# Neural-network predictions (not first-principles results)

## RbKCaH4 in #107, (112) slab
ML-r2SCAN results
ionization energy: 4.1 eV

## amorphous Ta0.21Al0.17Te0.49S0.13
ML-r2SCAN+rVV10 results
remark: a learned potential made the glass
formation energy: -0.5 eV/atom

## Sr3Pd2Ge4 in #12, (20-1) slab
ML-r2SCAN results
adsorption energy of O by r2SCAN: -1.2 eV

## IrCuC in #43, (010) slab
an ML model of the study of adsorption in HSE06 (starting from r2SCAN's structures) results
adsorption energy of S by HSE06: -1.5 eV

## SnBi3Te3Cl5 in #1, (12-1) slab
ML-r2SCAN+rVV10 results
surface energy: 0.3 J/m2

## LiAgY2Te4 in #38
ML-r2SCAN results
mean lattice thermal conductivity with one isotope of each element at 300 K by the Boltzmann equation in r2SCAN: 1.4 W/(m K)

## CrTi3N4 in #221, V(N)^0, nitrogen-rich environment
ML-r2SCAN results
defect formation energy: 2.2 eV

## LiBiGa6O12 in #148
ML-r2SCAN+rVV10 results
energy of formation: -1.9 eV/atom